According to ML-r2SCAN+rVV10, rhombohedral CaSb2S6(0001) surface [#146] has an E_surf of 0.2 J/m2.
At the ML model of a dielectric-dependent hybrid+SOC level, the β-(AlxGa1−x)2O3 (x = 0.625)–β-Ga2O3 heterointerface, strained to β-In0.25Ga1.75O3 (001) (remark: this method failed a lab check) shows a band offset CBM(β-Ga2O3) − CBM(β-Al1.25Ga0.75O3) of -1.1 eV.